Estimates, from a fitted model

Columns: ML-estimated fundamental gap [eV]; ML-estimated rigidity modulus [gigapascals]; ML-estimated energy of formation [eV/atom]; ML-estimated heat conductivity [W m⁻¹ K⁻¹]; ML-estimated volume per atom [Å³]
RbHg0.91Pb0.09Br3 (rubidium mercury lead bromide) is 2.81, 7.8, -1.19, 0.324, 35.3
In0.1Ga1.9HgSe4 (indium gallium mercury selenide) is 1.91, 20.9, -0.61, 1.20, 25.4
Al0.17In0.83CuTe2 (aluminum indium copper telluride) is 1.13, 20.3, -0.36, 2.70, 29.1
Cs0.3Na0.7I is 5.42, 6.7, -1.57, 0.69, 40.2
Se2.23Ga1.5Cu0.77 is 1.68, 28.7, -0.63, 3.79, 22.4
KNb2.94Bi0.06O8 (potassium niobium bismuth oxide) is 3.54, 42.5, -2.78, 2.14, 14.70
Ba0.12Sr1.88MgWO6 (I4/m) is 3.60, 72, -3.01, 3.16, 12.54
Ag3SbS2.7Zr0.3 is 1.62, 9.2, -0.34, 0.251, 21.8